Estimated by a model fitted to DFT

{"compound": "4H-silicon carbide", "system": "Sb-N pair (Sb_Si–N_i)", "method": "estimated HSE06", "remark": "shallow levels aren't counted", "(2+/1+) double donor level below the conduction band [eV]": 2.67}
{"compound": "theta-aluminum oxide", "space_group": "C2/m", "system": "Ti-Zn pair (Ti_Al–Zn_Al)", "method": "surrogate HSE06", "remark": "shallow levels aren't counted", "(1+/0) donor level below the conduction band [eV]": 6.15}
{"compound": "diamond cubic Si", "space_group": "Fd-3m", "system": "interstitial H next to interstitial Ni", "method": "ML-predicted HSE06", "remark": "shallow levels aren't counted", "(1+/1-) transition level below the conduction band [eV]": 0.51}
{"compound": "HZO", "space_group": "Pc", "system": "Zn-vacancy pair (Zn_Hf–V_Zr), ordered alloy structure", "method": "ML-estimated HSE06", "remark": "shallow levels aren't counted", "(2-/3-) triple acceptor level below the conduction band [eV]": 3.6}
{"compound": "rhombohedral LaAlO3", "space_group": "R-3c", "system": "Al on O's site next to Sn on Al's site", "method": "ML-predicted HSE06", "remark": "shallow levels aren't counted", "(4+/2+) transition level below the conduction band [eV]": 2.4}
{"compound": "cubic indium(III) oxide", "system": "Ga-Sr pair (Ga_In–Sr_In)", "method": "estimated HSE06", "remark": "shallow levels aren't counted", "(1+/0) donor level below the conduction band [eV]": 2.15}
{"compound": "zircon-type ZrSiO4", "system": "Na-Ta pair (Na_Zr–Ta_Zr)", "method": "ML-estimated HSE06", "remark": "shallow levels aren't counted", "(1+/0) donor level below the conduction band [eV]": 5.98}
{"compound": "magnesium oxide", "system": "S-N pair (S_O–N_i)", "method": "estimated HSE06", "remark": "shallow levels aren't counted", "(3+/2+) triple donor level below the conduction band [eV]": 5.47}
{"compound": "InGaZnO4", "space_group": "P2/m", "system": "Cd on In's site next to Re on In's site, an ordered alloy", "method": "surrogate HSE06", "remark": "shallow levels aren't counted", "(2+/1+) double donor level below the conduction band [eV]": 0.87}
{"compound": "h-BN", "space_group": "P63/mmc", "system": "C on N's site next to interstitial Cu", "method": "ML-estimated HSE06", "remark": "shallow levels aren't counted", "(0/2-) transition level below the conduction band [eV]": 0.09}
{"compound": "aluminum arsenide", "system": "F-Na pair (F_i–Na_i)", "method": "estimated HSE06", "remark": "shallow levels aren't counted", "(2+/0) transition level below the conduction band [eV]": 1.89}
{"compound": "α-quartz SiO2", "space_group": "P3221", "system": "Be on Si's site next to Ga on Si's site", "method": "surrogate HSE06", "remark": "shallow levels aren't counted", "(2-/3-) triple acceptor level below the conduction band [eV]": 2.99}
{"compound": "beta-silicon nitride", "system": "Ca-Zn pair (Ca_Si–Zn_Si)", "method": "ML-predicted HSE06", "remark": "shallow levels aren't counted", "(0/1-) acceptor level below the conduction band [eV]": 4.61}
{"compound": "α-tin monoxide", "system": "Si incorporated on the Sn sublattice complexed with interstitial vanadium", "method": "ML-estimated HSE06", "remark": "shallow levels aren't counted", "(2+/1+) double donor level below the conduction band [eV]": 0.07}